These calculated values have been blurred a little, so none is exact

Ti (P63/mmc), B interstitial, hcp; approximate r2SCAN; migration enthalpy (within the (0 0 1) plane): 1.22 eV
theta-Al2O3, interstitial H next to interstitial H; approximate HSE06; binding energy associated with H_i(+1) + H_i(+1) → H_i–H_i(+2): -0.02 eV
zinc-blende ZnTe, P on Te's site next to P on Te's site; approximate HSE06; complex binding energy with E_F at the conduction band's bottom: -0.77 eV
zinc-blende CdTe (F-43m), V_Te defect next to Cl on the Te sublattice; approximate HSE06 (remark: the host may rearrange around Cl_Te–v_Te(+1)); binding energy with pair and constituents neutral: 1.35 eV
zinc-blende GaP, complex of the S_P substitutional defect and the Cd-on-Ga substitution at nearest-neighbour separation; approximate HSE06; binding energy (positive if they attract) (between neutral defects): 2.76 eV
Hf0.5Zr0.5O2 in hafnia's polar orthorhombic form, with Hf and Zr in alternate (001) planes, Al on Hf's site next to Mg on Hf's site; approximate HSE06 (remark: the host may rearrange around Al_Hf–Mg_Hf(-1)); binding energy for Al_Hf(0) + Mg_Hf(-1) → Al_Hf–Mg_Hf(-1): 0.74 eV
4H-SiC, O on C's site next to a vacancy of Si; approximate HSE06 (remark: v_Si can rearrange into a lower defect); binding energy of the pair in charge state 0: 4.81 eV
zinc-blende InP (F-43m), nearest-neighbour pair of Zn occupying one In site and Zn on the In sublattice; approximate HSE06 (remark: the host may rearrange around Zn_In–Zn_In(0)); binding energy of the complex formed via Zn_In(-1) + Zn_In(-1) + 2 h⁺ → Zn_In–Zn_In(0): 0.17 eV
HfO2 (Pca21), Mg on the Hf site next to Zr on the Hf site; approximate HSE06; ε(0/-2) above the valence band maximum: 1.48 eV
LiTaO3, Cl_O with a neighbouring V_O with charge +3, rhombohedral; approximate r2SCAN (remark: The guest and the vacancy have formal charges of one sign, so they may repel, and be kept together only by the definition); migration barrier (within the (0 0 1) plane): 1.51 eV
β-Ga2O3, Ga at an interstitial site immediately neighbouring a single S atom replacing O; approximate HSE06 (remark: S_O–Ga_i(+7) may not be converged; S_O–Ga_i(+5) may not be converged); E(+7/+5) − E_VBM: 0.38 eV
monoclinic ZrO2, Cl on O's site next to Sr on Zr's site; approximate HSE06; reaction energy gain for Cl_O(+1) + Sr_Zr(-2) → Cl_O–Sr_Zr(-1): 1.22 eV